Rough figures, taken from calculations and perturbed at random

AlN, Mg_Al–Ca_Al complex; approximate HSE06 hybrid DFT; E_b (energy released on pairing) for Ca_Al (q = +1) + Mg_Al (q = 0) -> (Ca_Al–Mg_Al) (q = +1): 0.29 eV
GaAs, diffusion of the Zn_Ga-V_Ga complex, net charge -4; approximate HSE06 hybrid DFT (remark: The guest and the vacancy have formal charges of one sign, so they may repel, and be kept together only by the definition); migration energy (E_m) for three-dimensional transport: 1.89 eV
GaN, oxygen diffusing interstitially, net charge 0; approximate HSE06 hybrid DFT; (0 0 1) in-plane migration barrier: 2.2 eV
InP, V_P–S_P complex; approximate HSE06 hybrid DFT (remark: the host may rearrange around S_P–v_P(0)); E_b (energy released on pairing) for neutral defects: 0.86 eV
zinc-blende SiGe in F-43m, vacancy of Ge next to a vacancy of Ge, an ordered alloy; approximate HSE06 hybrid DFT (remark: v_Ge–v_Ge(-1) can rearrange into a lower defect; v_Ge(0) can rearrange into a lower defect; v_Ge(-1) can rearrange into a lower defect); E_b (energy released on pairing) for V_Ge (q = -1) + V_Ge (q = 0) -> (V_Ge–V_Ge) (q = -1): 1.58 eV
monoclinic ZrO2 in P21/c, no. 14, V_O–C_O complex; approximate HSE06 hybrid DFT; E_b (energy released on pairing) for C_O (q = -2) + V_O (q = 0) -> (C_O–V_O) (q = -2): -0.17 eV
Si, vanadium diffusing interstitially, net charge 0, unpaired electrons: 1; approximate r2SCAN meta-GGA (remark: If the spin changes on the way, to 5 unpaired electrons, the barrier in r2SCAN could be as low as 1.18 eV; In HSE06 the form with 5 unpaired electrons is 0.09 eV lower, and its own barrier is 1.00 eV; If the spin changes on the way, to 3 unpaired electrons, the barrier in r2SCAN could be as low as 1.38 eV; If the spin changes on the way, to 3 unpaired electrons, the barrier in HSE06 could be as low as 1.12 eV); migration energy (E_m) for three-dimensional transport: 1.74 eV
GaSb, Si_Sb–Be_Ga complex; approximate HSE06 hybrid DFT; E_b (energy released on pairing) for neutral defects: -0.19 eV
HfZrO4 in Pc, no. 7, W_Hf–La_Zr complex, ordered alloy phase; approximate HSE06 hybrid DFT (remark: La_Zr–W_Hf(-7) may not be converged; some electrons of La_Zr–W_Hf(-7) may be the host's own; the host may rearrange around La_Zr–W_Hf(-7); some electrons of W_Hf(-6) may be the host's own; W_Hf(-6) may not be converged; the host may rearrange around W_Hf(-6)); E_b (energy released on pairing) for La_Zr (q = -1) + W_Hf (q = -6) -> (La_Zr–W_Hf) (q = -7): -0.09 eV
rutile GeO2 in P42/mnm, no. 136, beryllium diffusing interstitially, doubly positive; approximate r2SCAN meta-GGA; E_m along [0 0 1]: 0.91 eV
hexagonal BN, B_N; approximate HSE06 hybrid DFT (remark: B_N(+1) may not be converged); E_c − ε(+1/0): 5.35 eV
ZnTe, H_i–H_i complex; approximate HSE06 hybrid DFT; E_b (energy released on pairing) for H_i (q = -1) + H_i (q = +1) -> (H_i–H_i) (q = 0): 2.8 eV
zircon-type ZrSiO4 in I41/amd, no. 141, bromine diffusing interstitially, singly positive; approximate r2SCAN meta-GGA; E_m along [0 0 1]: 0.55 eV
baddeleyite-type HfO2, S_O–In_Hf complex; approximate HSE06 hybrid DFT (remark: a level of In_Hf–S_O may be missing); E_b (energy released on pairing) for In_Hf (q = -1) + S_O (q = +2) -> (In_Hf–S_O) (q = +1): 1.14 eV
4H-SiC, O_C–B_C complex; approximate HSE06 hybrid DFT; ε(0/-1) − E_v: 2.49 eV
bixbyite Y2O3 in Ia-3, no. 206, tungsten diffusing interstitially, net charge +6; approximate r2SCAN meta-GGA (remark: In r2SCAN a form with the displaced host atom further from the guest, or the host further rearranged, lies up to 0.9 eV below the lowest compact form); migration energy (E_m) for three-dimensional transport: 2.1 eV